Learned estimates of DFT results (not calculations)

ML-r²SCAN run on Fe4La11Ge3P4C2 (space group I-43m, No. 217) finished: Poisson's ratio = 0.267
ML-r²SCAN+U run on VAlO3 (space group R-3, No. 148) finished: Poisson's ratio = 0.288